At the ML-r2SCAN with HSE06 band edges level, Cl on O's site in Mg2SnO4 (Pnma) (in the growth that favours it most) (remark: further charges may be stable) shows an energy of defect formation with the Fermi level at the gap centre of 0.89 eV.

At the ML-r2SCAN with HSE06 band edges level, Cl on O's site in SrSiO3 (Pm-3m) (in the growth that favours it most) (remark: further charges may be stable) shows an energy of defect formation with the Fermi level at the gap centre of 4.14 eV.

According to ML-r2SCAN with HSE06 band edges, a Na_{Rb} center in LaNa2O3Rb (Pmmn) (growth conditions most conducive to defect formation) (remark: further charges may be stable) has an energy of defect formation with the Fermi level at the gap centre of 0.39 eV.

According to ML-r2SCAN with HSE06 band edges, a Si_{B} center in AlBCu2S4 (I-4) (growth conditions most conducive to defect formation) (remark: further charges may be stable) has an energy of defect formation with the Fermi level at the gap centre of 1.26 eV.

According to ML-r2SCAN with HSE06 band edges, Br on S's site in Ag7TaS6 (Pc) (in the growth that favours it most) (remark: further charges may be stable) has an energy of defect formation with the Fermi level at the gap centre of 0.61 eV.

At the ML-r2SCAN with HSE06 band edges level, N on Sc's site in Sc2Si2O7 (C2/m) (in the growth that favours it most) (remark: further charges may be stable) shows an energy of defect formation with the Fermi level at the gap centre of 5.63 eV.

At the ML model of the study of a defect (r2SCAN, against HSE06's band edges, with one trapped carrier's self-interaction removed) level, an Ag_{Zn} center in BrNZn2 (Pna21) (remark: further charges may be stable) shows an E_form (mid-gap Fermi level, growth conditions favoring the defect) of 2.27 eV.

According to ML-r2SCAN with HSE06 band edges, a F_{Cl} center in ClF4Rb5 (C2/m) (growth conditions most conducive to defect formation) (remark: further charges may be stable) has an energy of defect formation with the Fermi level at the gap centre of -0.05 eV.

According to ML-r2SCAN with HSE06 band edges, an O_{P} center in P2Zn (P43212) (growth conditions most conducive to defect formation) (remark: further charges may be stable) has an energy of defect formation with the Fermi level at the gap centre of 2.44 eV.

At the ML-r2SCAN with HSE06 band edges level, a P_{Si} center in K6O7Si2 (P21/c) (growth conditions most conducive to defect formation) (remark: further charges may be stable) shows an energy of defect formation with the Fermi level at the gap centre of -0.16 eV.

According to ML-r2SCAN+rVV10 with HSE06 band edges, a Ga_{Mg} center in AgGaMg2Te4 (I-42m) (growth conditions most conducive to defect formation) (remark: further charges may be stable) has an energy of defect formation with the Fermi level at the gap centre of 0.37 eV.

According to ML-r2SCAN+rVV10 with HSE06 band edges, a Vac_{Mg} center in Mg3Se6Si2 (P-31c) (growth conditions most conducive to defect formation) (remark: further charges may be stable) has an energy of defect formation with the Fermi level at the gap centre of 0.48 eV.

At the ML-r2SCAN+rVV10 with HSE06 band edges level, Pm on Cd's site in Mg2Cd2TeSe3 (C2) (in the growth that favours it most) (remark: further charges may be stable) shows an energy of defect formation with the Fermi level at the gap centre of 0.90 eV.

At the ML model of the study of a defect (r2SCAN+rVV10, against HSE06's band edges) level, a F_{O} center in O3TiZn (R-3) (remark: further charges may be stable) shows an E_form (mid-gap Fermi level, growth conditions favoring the defect) of -0.65 eV.

At the ML-r2SCAN with HSE06 band edges level, a Vac_{F} center in CuFSZn (P4/nmm) (growth conditions most conducive to defect formation) (remark: further charges may be stable) shows an energy of defect formation with the Fermi level at the gap centre of 1.43 eV.

At the ML-r2SCAN with HSE06 band edges level, a Pu_{Mg} center in Ge3Mg2O8 (P4332) (growth conditions most conducive to defect formation) (remark: further charges may be stable) shows an energy of defect formation with the Fermi level at the gap centre of 0.42 eV.